FeTa2Se6 (space group C2/m), neutral Ta vacancy, under tantalum-rich conditions
functional: ML-r²SCAN
formation energy E_f: 4.66 eV

LiHfMgCdGa3O9 (space group Cmcm)
functional: ML-HSE
electronic contribution to the dielectric constant: 3.54

Nb3NiAs2 (space group P2_1/m)
functional: ML-r²SCAN
formation energy from the elements: -0.62 eV/atom

Bi3SeCl7 (space group P3m1), (11-20) surface
functional: ML-r²SCAN
surface formation energy: 0.16 J/m2

amorphous Co61Si39 oxynitride with 55% N
functional: ML-r2SCAN+rVV10
remark: a learned potential made the glass
elastic modulus: 131 GPa

non-crystalline Sn11.6W10.6In9.1O68.7
functional: ML-r2SCAN+rVV10
remark: a learned potential made the glass
formation energy: -1.96 eV/atom

MgCa2(PO4)2 (space group P2_1/c)
functional: ML-r²SCAN
remark: without LO-TO splitting
highest-frequency Γ mode without LO–TO splitting: 1146 cm^-1

double perovskite Ca3WO6(001) contacted by hexagonal Sm(0001), fit 3
functional: ML-r2SCAN+rVV10 with HSE06 band edges
remark: this method failed a lab check; 4f levels left out
n-type barrier height: 0.31 eV